Estimates for ideal, clean interfaces

TaS2(0001) [P6_3/mmc] grown on NiFe2O4(100) [Imma] [spinel (110)]
functional: estimated r2SCAN+rVV10
remark: this method failed a lab check: work of separation
work of separation W_sep: 0.41 J/m^2

CoGa(110) [Pm-3m] grown on Cr3C(010) [Pnma]
functional: estimated r2SCAN+rVV10
work of separation W_sep: 4.68 J/m^2